Values estimated by a neural network (not calculations).

[ML-r²SCAN] amorphous SiO2/HfO2 stack with an oxide layer whose cations are 50% carbon and 50% radium (remark: a learned potential made the glass; this method failed a lab check; the HfO2 is largely crystalline): shift in threshold voltage = -1.096 V
[ML-r²SCAN] amorphous SiO2–HfO2 dielectric stack whose Ac–Sm–O interlayer contains 3.6×10¹⁴ cations per square centimetre (50% Ac and 50% Sm) (remark: a learned potential made the glass; this method failed a lab check; the HfO2 is largely crystalline): shift in threshold voltage = -0.558 V
[ML-r²SCAN] amorphous SiO2/HfO2 stack with an oxide layer whose cations are 75% scandium and 25% strontium (remark: a learned potential made the glass; this method failed a lab check; the HfO2 is largely crystalline): shift in threshold voltage = -0.453 V
[ML-r²SCAN] amorphous SiO2/HfO2 stack with an oxide layer whose cations are 75% sodium and 25% lanthanum (remark: a learned potential made the glass; this method failed a lab check; the HfO2 is largely crystalline): shift in threshold voltage = -1.415 V
[ML-r²SCAN] amorphous SiO2/HfO2 with an oxide layer of Ta, at 10.9×10¹⁴ cations/cm² (remark: a learned potential made the glass; this method failed a lab check; the HfO2 is largely crystalline): shift in threshold voltage = -0.220 V
[ML-r²SCAN] amorphous SiO2/HfO2 stack with an oxide layer whose cations are 75% tungsten and 25% silver (remark: a learned potential made the glass; this method failed a lab check; the HfO2 is largely crystalline): shift in threshold voltage = -0.519 V
[ML-r²SCAN] amorphous SiO2/HfO2 stack with an oxide layer whose cations are 50% scandium and 50% magnesium (remark: a learned potential made the glass; this method failed a lab check; the HfO2 is largely crystalline): shift in threshold voltage = -0.258 V
[ML-r²SCAN] amorphous SiO2/HfO2 stack with an oxide layer whose cations are 50% gadolinium and 50% tellurium (remark: a learned potential made the glass; this method failed a lab check; the HfO2 is largely crystalline): shift in threshold voltage = -0.532 V
[ML-r²SCAN] amorphous SiO2/HfO2 stack with an oxide layer whose cations are 75% gallium and 25% cesium (remark: a learned potential made the glass; this method failed a lab check; the HfO2 is largely crystalline): shift in threshold voltage = -0.537 V
[ML-r²SCAN] amorphous SiO2/HfO2 stack with an oxide layer whose cations are 75% molybdenum and 25% aluminum (remark: a learned potential made the glass; this method failed a lab check; the HfO2 is largely crystalline): shift in threshold voltage = -0.076 V
[ML-r²SCAN] amorphous SiO2/HfO2 stack with an oxide layer whose cations are 50% terbium and 50% strontium (remark: a learned potential made the glass; this method failed a lab check; the HfO2 is largely crystalline): shift in threshold voltage = -0.844 V
[ML-r²SCAN] amorphous SiO2/HfO2 stack with an oxide layer whose cations are 50% calcium and 50% titanium (remark: a learned potential made the glass; this method failed a lab check; the HfO2 is largely crystalline): shift in threshold voltage = -0.442 V
[ML-r²SCAN] amorphous SiO2/HfO2 stack with an oxide layer whose cations are 50% actinium and 50% thallium (remark: a learned potential made the glass; this method failed a lab check; the HfO2 is largely crystalline): shift in threshold voltage = -0.909 V
[ML-r²SCAN] amorphous SiO2/HfO2 stack with an oxide layer whose cations are 75% protactinium and 25% magnesium (remark: a learned potential made the glass; this method failed a lab check; the HfO2 is largely crystalline): shift in threshold voltage = -0.195 V
[ML-r²SCAN] amorphous SiO2/HfO2 with an oxide layer of 75% Ti and 25% La (remark: a learned potential made the glass; this method failed a lab check; the HfO2 is largely crystalline): shift in threshold voltage = -0.219 V
[ML-r²SCAN] amorphous SiO2/HfO2 stack with an oxide layer whose cations are 75% promethium and 25% rubidium (remark: a learned potential made the glass; this method failed a lab check; the HfO2 is largely crystalline): shift in threshold voltage = -0.931 V
[ML-r²SCAN] amorphous SiO2/HfO2 stack with an oxide layer whose cations are 75% yttrium and 25% polonium (remark: a learned potential made the glass; this method failed a lab check; the HfO2 is largely crystalline): shift in threshold voltage = -0.684 V
[ML-r²SCAN] amorphous SiO2/HfO2 with an oxide layer of 50% Ho and 50% Zr (remark: a learned potential made the glass; this method failed a lab check; the HfO2 is largely crystalline): shift in threshold voltage = -0.209 V
[ML-r²SCAN] amorphous SiO2/HfO2 stack with an oxide layer whose cations are 75% cesium and 25% phosphorus (remark: a learned potential made the glass; this method failed a lab check; the HfO2 is largely crystalline): shift in threshold voltage = -1.812 V
[ML-r²SCAN] amorphous SiO2/HfO2 stack with an oxide layer whose cations are 50% neodymium and 50% gadolinium (remark: a learned potential made the glass; this method failed a lab check; the HfO2 is largely crystalline): shift in threshold voltage = -0.525 V
[ML-r²SCAN] amorphous SiO2/HfO2 stack with an oxide layer whose cations are 75% barium and 25% scandium (remark: a learned potential made the glass; this method failed a lab check; the HfO2 is largely crystalline): shift in threshold voltage = -1.135 V
[ML-r²SCAN] a-SiO2/a-HfO2 (Ce oxide layer) (remark: a learned potential made the glass; this method failed a lab check; the HfO2 is largely crystalline): shift in threshold voltage = -0.486 V
[ML-r²SCAN] amorphous SiO2/HfO2 stack with an oxide layer whose cations are 50% gallium and 50% indium (remark: a learned potential made the glass; this method failed a lab check; the HfO2 is largely crystalline): shift in threshold voltage = -0.037 V
[ML-r²SCAN] amorphous SiO2/HfO2 stack with an oxide layer whose cations are 75% holmium and 25% cesium (remark: a learned potential made the glass; this method failed a lab check; the HfO2 is largely crystalline): shift in threshold voltage = -0.700 V
[ML-r²SCAN] amorphous SiO2/HfO2 with an oxide layer of 75% Nd and 25% Dy (remark: a learned potential made the glass; this method failed a lab check; the HfO2 is largely crystalline): shift in threshold voltage = -0.538 V
[ML-r²SCAN] amorphous SiO2/HfO2 stack with an oxide layer whose cations are 50% dysprosium and 50% lutetium (remark: a learned potential made the glass; this method failed a lab check; the HfO2 is largely crystalline): shift in threshold voltage = -0.309 V
[ML-r²SCAN] amorphous SiO2/HfO2 stack with an oxide layer whose cations are 75% germanium and 25% dysprosium (remark: a learned potential made the glass; this method failed a lab check; the HfO2 is largely crystalline): shift in threshold voltage = -0.130 V
[ML-r²SCAN] amorphous SiO2/HfO2 stack with an oxide layer whose cations are 75% zirconium and 25% promethium (remark: a learned potential made the glass; this method failed a lab check; the HfO2 is largely crystalline): shift in threshold voltage = -0.211 V
[ML-r²SCAN] amorphous SiO2/HfO2 stack with an oxide layer whose cations are 50% gadolinium and 50% scandium (remark: a learned potential made the glass; this method failed a lab check; the HfO2 is largely crystalline): shift in threshold voltage = -0.297 V
[ML-r²SCAN] amorphous SiO2/HfO2 stack with an oxide layer whose cations are 75% vanadium and 25% gadolinium (remark: a learned potential made the glass; this method failed a lab check; the HfO2 is largely crystalline): shift in threshold voltage = -0.240 V
[ML-r²SCAN] amorphous SiO2/HfO2 stack with an oxide layer whose cations are 75% ytterbium and 25% molybdenum (remark: a learned potential made the glass; this method failed a lab check; the HfO2 is largely crystalline): shift in threshold voltage = -0.145 V
[ML-r²SCAN] amorphous SiO2/HfO2 stack with an oxide layer whose cations are 50% terbium and 50% thulium (remark: a learned potential made the glass; this method failed a lab check; the HfO2 is largely crystalline): shift in threshold voltage = -0.329 V